Surrogate-model predictions for possibly hypothetical materials (not calculations)

HfMgLa2O6 [R-3], V_O (q = 0), O-rich conditions / ML-DFT-r2SCAN / E_form: 6.93 eV
Ba2Mg7Ga9Au [Imm2], neutral Mg vacancy, Mg-rich / ML-DFT-r2SCAN / E_form: 0.80 eV
TlAgPbAs2S5 [P-1], neutral S vacancy, S-rich / ML-r²SCAN+rVV10 / E_form: 1.30 eV
NaCuZrSe3 [Cmcm], neutral Se vacancy, Se-rich / ML-r²SCAN+rVV10 / E_form: 2.79 eV
Al2Au8Pd [C2/m], V_Pd (q = 0), Pd-rich conditions / ML-DFT-r2SCAN / E_form: 0.79 eV
ScBeCH [P63mc], V_H (q = 0), H-rich conditions / ML-DFT-r2SCAN / E_form: 1.65 eV
AgCu4Si2O7 [P1], V_O (q = 0), O-rich conditions / ML-DFT-r2SCAN / E_form: 3.38 eV
Mo2Cr2C3 [R-3m], neutral Cr vacancy, Cr-rich / ML-DFT-r2SCAN / E_form: 1.87 eV
CaY2O4 [Pnma], neutral Ca vacancy, Ca-rich / ML-DFT-r2SCAN / E_form: 8.68 eV
TlInSiS4 [Pnma], neutral S vacancy, S-rich / ML-r²SCAN+rVV10 / E_form: 2.28 eV
CoSnSi [Pnma], neutral Co vacancy, Co-rich / ML-DFT-r2SCAN / E_form: 1.20 eV
Sc2Zr3S9 [R-3m], neutral S vacancy, S-rich / ML-r²SCAN+rVV10 / E_form: 3.59 eV
Mg2CaP2 [P-3m1], V_P (q = 0), P-rich conditions / ML-r²SCAN+rVV10 / E_form: 4.35 eV
Zn8K7N8 [F-43m], V_N (q = 0), N-rich conditions / ML-DFT-r2SCAN / E_form: -0.29 eV
Au2Ta [Immm], V_Au (q = 0), Au-rich conditions / ML-DFT-r2SCAN / E_form: 1.43 eV
Sr6Ca2As2Te5 [R-3m], neutral Te vacancy, Te-rich / ML-r²SCAN+rVV10 / E_form: 4.67 eV
Ga2Li5C12 [P-3m1], V_Li (q = 0), Li-rich conditions / ML-r²SCAN+rVV10 / E_form: 1.44 eV
ScBi6BRu8O28 [R-3m], V_O (q = 0), O-rich conditions / ML-DFT-r2SCAN / E_form: 2.74 eV
W2Hg3TeO12 [P2/c], V_O (q = 0), O-rich conditions / ML-DFT-HSE06 / E_form: 1.55 eV
Ga8Co3MgO16 [P63mc], V_O (q = 0), O-rich conditions / ML-r²SCAN+U / E_form: 5.09 eV
Dy5Ta3Hf3 [P63/mmc], V_Ta (q = 0), Ta-rich conditions / ML-DFT-r2SCAN / E_form: 1.87 eV
Dy7As3Se6 [P-31m], V_Se (q = 0), Se-rich conditions / ML-r²SCAN+rVV10 / E_form: 4.47 eV
Zn2Sr6N [Cm], V_N (q = 0), N-rich conditions / ML-DFT-r2SCAN / E_form: 2.02 eV
PbGe2O6 [Pbcn], V_O (q = 0), O-rich conditions / ML-DFT-HSE06 / E_form: 1.99 eV
stannite CoCu2GeSe4, V_Cu (q = 0), Cu-rich conditions / ML-DFT-r2SCAN / E_form: 0.40 eV
Ag2NbO6Sb [C2/m], V_Ag (q = 0), Ag-rich conditions / ML-DFT-r2SCAN / E_form: 0.93 eV
GdScTeO6 [P321], neutral Gd vacancy, Gd-rich / ML-r²SCAN+U / E_form: 15.32 eV
Sc4IrZn3 [P4/mmm], neutral Zn vacancy, Zn-rich / ML-DFT-r2SCAN / E_form: 1.48 eV
AlGeS3 [P-31m], V_S (q = 0), S-rich conditions / ML-r²SCAN+rVV10 / E_form: 1.79 eV
Ni2Y5O12 [C2/m], V_Y (q = 0), Y-rich conditions / ML-DFT-r2SCAN / E_form: 12.98 eV
lutetium oxide [P-3m1], V_Lu (q = 0), Lu-rich conditions / ML-DFT-r2SCAN / E_form: 12.89 eV
Ni6Ho3DyB12 [C222], V_B (q = 0), B-rich conditions / ML-DFT-r2SCAN / E_form: 1.46 eV